Task: estimate the ML-r²SCAN+rVV10 with HSE06 band edges result for Pb (001) in contact with diamond-type C (110).
Answer: electron barrier height 4.1 eV

Q: What does ML-r²SCAN+rVV10 give for I41/amd Sn(100) on P42/mnm IrO2(100), fit 2 (remark: this method failed a lab check)?
A: The W_sep is 2.4 J m⁻².

Task: estimate the ML-r²SCAN+rVV10 with HSE06 band edges result for tetragonal Rb2HgO2 (001) on orthorhombic Zn2SnO4 (101) [spinel (111)].
Answer: hole barrier from Rb2HgO2 into Zn2SnO4 -0.1 eV

Q: What does ML-r²SCAN+rVV10 give for C20H15ClN2O (space group P-1)?
A: The formation energy per atom is 0.0 eV atom⁻¹.

Task: estimate the ML-DFT (r2SCAN) result for intermetallic Sr4PtZn3(001) surface (space group Pmm2).
Answer: WF 2.4 eV

Q: What does ML-DFT (r2SCAN) give for ZrNbRh2 (space group P4/mmm)?
A: The K_0 is 203 GPa.

Q: What does ML-r²SCAN+rVV10 with HSE06 band edges give for rhombohedral NaScO2 (0001) on palmierite-type Sr3V2O8 (0001)?
A: The hole barrier from NaScO2 into Sr3V2O8 is 0.8 eV.

Task: estimate the ML-r²SCAN+rVV10 result for Zn (0001) in contact with WSi2 (001) (remark: this method failed a lab check).
Answer: W_sep 1.8 J m⁻²